{"compound": "KCu3Te2", "space_group": "C2/m", "system": "F on Te's site, in the growth that favours it most", "method": "ML-r2SCAN+rVV10 with HSE06 band edges", "remark": "further charges may be stable", "formation energy with the Fermi level at midgap [eV]": 1.99}
{"compound": "barium zirconium oxide", "space_group": "R-3c, no. 167", "system": "Al atom occupying a Zr lattice site, in the growth that favours it most", "method": "ML-r2SCAN with HSE06 band edges", "remark": "further charges may be stable", "formation energy with the Fermi level at midgap [eV]": 0.34}
{"compound": "Te2O3F2", "space_group": "P-1, no. 2", "system": "N atom occupying an O lattice site, in the growth that favours it most", "method": "ML-r2SCAN+rVV10 with HSE06 band edges", "remark": "further charges may be stable", "formation energy with the Fermi level at midgap [eV]": 2.71}
{"compound": "Ag4(SO4)Te", "space_group": "P213", "system": "Co on O's site", "method": "an ML model of the study of a defect (r2SCAN, against HSE06's band edges)", "remark": "further charges may be stable", "ΔE_f of the defect at midgap under optimal growth conditions for its formation [eV]": 2.81}
{"compound": "Sn15SiS32", "space_group": "R-3m", "system": "S vacancy, in the growth that favours it most", "method": "ML-r2SCAN+rVV10 with HSE06 band edges", "remark": "further charges may be stable", "formation energy with the Fermi level at midgap [eV]": 0.76}
{"compound": "Li2CdSnS4", "space_group": "Pmn21", "system": "N on S's site, in the growth that favours it most", "method": "ML-r2SCAN with HSE06 band edges", "remark": "further charges may be stable", "formation energy with the Fermi level at midgap [eV]": 3.36}
{"compound": "Zn2Sn2SbAs3", "space_group": "C2", "system": "Hf on Zn's site, in the growth that favours it most", "method": "ML-r2SCAN with HSE06 band edges", "remark": "further charges may be stable", "formation energy with the Fermi level at midgap [eV]": 2.39}
{"compound": "In2GeS4", "space_group": "P42/mcm", "system": "S vacancy, in the growth that favours it most", "method": "ML-r2SCAN+rVV10 with HSE06 band edges", "remark": "further charges may be stable", "formation energy with the Fermi level at midgap [eV]": 1.04}
{"compound": "pentalithium aluminate", "space_group": "Pbca, no. 61", "system": "Si atom occupying an Al lattice site, in the growth that favours it most", "method": "ML-r2SCAN with HSE06 band edges", "remark": "further charges may be stable", "formation energy with the Fermi level at midgap [eV]": -0.70}
{"compound": "C3H3AgN2O3S", "space_group": "P-1, no. 2", "system": "Cl atom occupying an O lattice site", "method": "an ML model of the study of a defect (r2SCAN, against HSE06's band edges)", "remark": "further charges may be stable", "ΔE_f of the defect at midgap under optimal growth conditions for its formation [eV]": 1.91}
{"compound": "dimagnesium titanate", "space_group": "C2, no. 5", "system": "Li atom occupying a Mg lattice site, in the growth that favours it most", "method": "ML-r2SCAN with HSE06 band edges", "remark": "further charges may be stable", "formation energy with the Fermi level at midgap [eV]": 0.31}
{"compound": "Sr2GaSiP", "space_group": "P21/m", "system": "K on Sr's site, in the growth that favours it most", "method": "ML-r2SCAN+rVV10 with HSE06 band edges", "remark": "further charges may be stable", "formation energy with the Fermi level at midgap [eV]": 1.16}